{"compound": "HfZrCoSi2", "space_group": "C2/m", "method": "ML-DFT (r2SCAN)", "K0 [GPa]": 167}
{"compound": "sodium monophosphide (NaP)", "space_group": "P2_12_12_1", "system": "Ge atom occupying a P lattice site", "method": "ML-r²SCAN with HSE06 band edges", "remark": "further charges may be stable", "acceptor ionization energy (-/0) [eV]": 0.62}
{"compound": "a-Zn0.44Si0.23Sn0.17W0.16O1.72", "method": "ML-r²SCAN with HSE06's shift", "remark": "a learned potential made the glass; this method failed a lab check", "estimated Tauc gap [eV]": 3.96}
{"compound": "Cd2Fe2Sb2O9", "space_group": "P-1", "method": "ML-DFT (r2SCAN)", "K0 [GPa]": 142}
{"compound": "Mg8AlGa7Te21Se3", "space_group": "P2_1/m", "system": "(001) face", "method": "ML-r²SCAN+rVV10", "surface energy per unit area [J/m2]": 0.24}
{"compound": "Ti3Si2", "space_group": "P4/mbm", "system": "(201) surface", "method": "ML-DFT (r2SCAN)", "electron work function [eV]": 4.32}
{"compound": "a-Pb0.43Bi0.24Te0.19Ba0.14O1.31", "method": "ML-r²SCAN+rVV10", "remark": "a learned potential made the glass", "formation energy E_f [eV per atom]": -1.46}
{"compound": "V2AlC(0001) on a NaI(110) substrate", "method": "ML-r²SCAN+rVV10", "remark": "this method failed a lab check", "ideal work of separation [J/m2]": 0.92}